Al1 In3 Ni4 Sc2 (P4/nmm, #129) | ML-r2SCAN meta-GGA | shear modulus G 32 GPa
Y$_{0.51}$Sc$_{0.2}$Si$_{0.16}$La$_{0.13}$O$_{1.58}$ glass | ML-r²SCAN+rVV10 (remark: a learned potential made the glass) | E-modulus 106 GPa
Ta2Al4W (P-1) | ML-r2SCAN meta-GGA | shear modulus G 96 GPa
EuCaH2I2 (P4mm) | ML-HSE06 hybrid DFT | estimated band-gap energy 2.8 eV